Surrogate-model predictions for real and hypothetical materials.

formula & symmetry & theory & birefringence at long wavelengths \\
\hline
PaTcTe6SO16(SO4)3 & P1 & ML-r2SCAN+rVV10 shifted to the HSE06 gap & 0.090 \\
K3Mn2Cl9 & Cmc21, no. 36 & ML-r2SCAN+U+rVV10 shifted to the HSE06 gap & 0.123 \\
K3LaAc2S6 & C2/m, no. 12 & ML-r2SCAN+rVV10 shifted to the HSE06 gap & 0.101 \\
Ba2ZnSnO5 & Cmc21, no. 36 & ML-r2SCAN shifted to the HSE06 gap & 0.055 \\
Tl2BaCa2F8 & R-3m, no. 166 & ML-r2SCAN+rVV10 shifted to the HSE06 gap & 0.0135 \\
C24Cl16F4N2O4 & P-1, no. 2 & ML-r2SCAN+rVV10 shifted to the HSE06 gap & 0.49 \\
Na2CdAsH & P21/m & ML-r2SCAN+rVV10 shifted to the HSE06 gap & 0.39 \\
CaRhSn(Si2O7)2 & P1, no. 1 & ML-r2SCAN+U shifted to the HSE06 gap & 0.243 \\
C4H9NO4S & Pc & ML-r2SCAN+rVV10 shifted to the HSE06 gap & 0.070 \\
AcAsOS2 & P4/nmm & ML-r2SCAN+rVV10 shifted to the HSE06 gap & 1.91 \\
BeB2S4 & Cccm, no. 66 & ML-r2SCAN shifted to the HSE06 gap & 0.063 \\
Fr2CuF8 & I4/mmm, no. 139 & ML-r2SCAN shifted to the HSE06 gap & 0.092 \\